Surrogate-model predictions

- YGa<sub>2</sub>(10-11)/Hf(10-10): ML-r2SCAN+rVV10 work of separation 3 J/m²
- Na(110)/Si-terminated W5Si3-structured W<sub>5</sub>Si<sub>3</sub>(110): ML-r2SCAN+rVV10 (remark: this method has passed no lab check, and failed one on pairs that react) work of separation 1.3 J/m²